Properties predicted by machine learning for real and hypothetical materials (not simulated directly):

[ML-r²SCAN+rVV10 with HSE06 band edges] Ni(001) bonded to Ta₂O₅(111): ΦBn = 1.11 eV
[ML-r²SCAN+U+rVV10] LiMnBr₃ (P6₃cm): predicted VBM–CBM gap = 3.86 eV
[ML-r2SCAN] Au in Al at 900 K: ΔG_seg (bulk → GB) = -0.43 eV
[ML-r2SCAN] Hf₂Ga contact on ZnS(001): interfacial energy per unit area (γ_int) = -0.19 J m-2
[ML-r²SCAN+rVV10] P28S5 (Pc), S and P on each other's sites, charge: 0: ΔE for site exchange of a nearby atom pair = 0.32 eV
[ML-r²SCAN+rVV10 with HSE06 band edges] monoclinic CuAl(001)/orthorhombic Sc₂Te₃(001) contact (remark: this method failed a lab check): ΦBn = 0.17 eV
[ML-r²SCAN+U] KWO2F3 (Imma), (110) surface, from the bulk band edges: ionisation energy = 7.91 eV
[ML-r2SCAN] Al₃Sb deposited on a-ZrO₂, with 7 O/nm² at the interface (remark: a learned potential made the glass; this method failed a lab check): gate electrode EWF = 3.64 eV
[ML-HSE06] Na4Li4Tc4Ag2O13 (Pc): predicted VBM–CBM gap = 2.65 eV
[ML-r²SCAN+rVV10] monoclinic ZnV₂O₆(001)/orthorhombic antiperovskite Sr₃SiO(100) (remark: this method failed a lab check): separation work = 1.50 J m-2
[ML-r2SCAN] (Zr,Th)Ox-inserted amorphous SiO₂/HfO₂ (inserted cations: 75% Zr, 25% Th) (remark: a learned potential made the glass; this method failed a lab check; the HfO2 is largely crystalline): ΔVth = -0.177 V
[ML-r²SCAN with HSE06 band edges] H₈C₁₇IBrO₃ (P3), V_O (remark: further charges may be stable): acceptor ionization energy (0/−) = 2.17 eV
[ML-r2SCAN] YNpTiGe₃O₁₂ (R3m): bulk modulus K = 193 GPa
[ML-r2SCAN] Fe₂RuZn₈(201) slab (C2/m): γ_surf = 1.30 J m-2
[ML-r²SCAN+rVV10] CaSbRuO₈ (P1̄): predicted VBM–CBM gap = 0.71 eV
[ML-HSE06] LaNdAl₂O₆ (R32) (remark: 4f levels left out): predicted VBM–CBM gap = 5.63 eV
[ML-r²SCAN+rVV10] NaLi₂CuSe₂ (I4/mmm): hole eff. mass = 1.02 mₑ
[ML-HSE06 with spin-orbit coupling] SrCa₂SbO₆ (P1): predicted VBM–CBM gap = 2.09 eV
[ML-r2SCAN] SiB₁₂N₂ (Cm): shear modulus = 206 GPa
[ML-HSE06 with spin–orbit coupling] InAlAs (In content 18.75%)/Cd₀.₆₂₅Mg₀.₃₇₅S₀.₆₈₇₅Se₀.₂₅Te₀.₀₆₂₅ interface (substrate: Zn₀.₆₂₅Cd₀.₃₇₅Se(001)) (remark: this method failed a lab check): conduction band offset of Cd₀.₆₂₅Mg₀.₃₇₅S₀.₆₈₇₅Se₀.₂₅Te₀.₀₆₂₅ with respect to In₀.₁₈₇₅Al₀.₈₁₂₅As = -0.62 eV
[ML-HSE06 with spin–orbit coupling] GaAs0.5625P0.4375/GaAs on In0.125Ga0.875As(001) (remark: this method failed a lab check): conduction band offset of GaAs with respect to GaAs₀.₅₆₂₅P₀.₄₃₇₅ = -0.25 eV
[ML-r²SCAN+rVV10 with HSE06 band edges] P42/mnm TaO2(100) on F-43m ZnS(100) (remark: this method failed a lab check): ΦBn = 1.17 eV
[ML-r²SCAN+rVV10 with HSE06 band edges] rhombohedral Th₃N₄(0001) with an orthorhombic BaCO₃(100) overlayer: valence band offset of BaCO₃ with respect to Th₃N₄ = -2.99 eV
[ML-r2SCAN] Ca₃In₂₈Ir₉ (P2₁): bulk modulus K = 91 GPa
[ML-r2SCAN] amorphous Si62Al21Ta17 oxide (remark: a learned potential made the glass): predicted band gap (tail states included) = 3.83 eV
[ML-r²SCAN+rVV10 with HSE06 band edges] rutile RuO₂(100)/trigonal BaMg₂Bi₂(0001) contact (remark: this method failed a lab check): ΦBn = 0.85 eV
[ML-r2SCAN] Mg4SnB2 (Cm), (71-2) surface: E_vac − EF = 3.76 eV
[ML-r²SCAN+rVV10 with HSE06 band edges] tetragonal AgGaSe₂(101) with a rhombohedral Ga₃PO₇(112̄0) overlayer, coincidence cell 2: valence band offset of Ga₃PO₇ with respect to AgGaSe₂ = -2.83 eV
[ML-r²SCAN+rVV10 on a learned potential's paths] WSnSe4 (P-6m2), Se migration by the interstitial mechanism, path: the easiest: E_mig = 0.34 eV
[ML-r2SCAN] HfNiPtIn (F4̄3m): heat of formation = -0.66 eV/atom
[ML-r2SCAN] Ba₃Mg₃Zn₇Ga₈ (C2/m): heat of formation = -0.29 eV/atom
[ML-r2SCAN] Ti4WRu3 (P4/mmm), (112) surface: E_vac − EF = 4.26 eV